Estimates, from a fitted model

Columns: ML-estimated thermal conductivity [W/(m K)]; ML-estimated average volume per atom [Å³ per atom]; ML-estimated Debye temperature θ_D [K]; ML-estimated melting temperature [K]; ML-estimated hardness [gigapascals]
Nb4SrO4 16.6 13.78 469 2052 9.2
Sr2SiSe4 (space group P2_1/m) 0.99 27.9 210 1445 2.12
Zr2P4O13 7.7 14.44 522 1797 7.2
KNiSe2 1.94 24.6 193 984 1.42
SrCu2Al6O12 4.28 11.00 610 1874 12.2
AgO2 13.6 12.13 308 875 4.13
Ba3HBr5 1.00 31.5 176 1058 0.79
CoSnPd 18.0 15.20 275 1238 4.66
BaGeS3 1.07 26.7 227 1245 2.16
RbAg2I3 0.164 37.7 94.8 631 0.390
Sc2SrSe4 1.85 24.4 273 1700 2.90
Ca3Al8In3Sb13 2.26 28.9 226 1033 2.79
La2Ti2NbAgO10 1.15 12.93 424 1736 6.8
Nd2SiSO4 2.34 15.03 397 1999 6.7
Ce4Mg2As5 1.64 25.7 259 1862 4.71
Cu2CdFeS4 4.36 19.72 271 1169 2.08
CrV4S8 2.26 16.63 404 1508 5.3
Ag3GeP7 1.56 19.36 321 1039 5.2
TlIO4 (space group Pnma) 1.08 16.19 174 746 1.86
KBa2F5 2.18 19.74 275 1363 1.00
Tb2Ni12As7 4.02 13.79 342 1461 5.9
CeSc3B4S12 2.24 19.63 344 1442 3.46
NiIr2O5 8.4 10.71 349 1555 10.2
Nd2Ni3Te2 3.93 21.0 220 1534 3.40